Surrogate-model predictions

GeO2, Y_int in the +3 charge state, α-quartz / surrogate r2SCAN / long-range migration barrier: 0.69 eV
HfO2 [P21/c], Ti(i) in charge state +3, monoclinic / ML-estimated r2SCAN / rate-limiting migration barrier: 2.64 eV
SiC, interstitial Hf atoms [+2], 3C / surrogate r2SCAN / migration enthalpy: 1.96 eV
Si [Fd-3m], Zr atom at an interstitial site carrying total charge +1, diamond-cubic / ML-estimated r2SCAN / diffusion barrier: 2.37 eV
Sc2O3, interstitial Pd atoms in the 0 charge state, bixbyite / ML-estimated r2SCAN / hopping barrier for long-range diffusion: 0.82 eV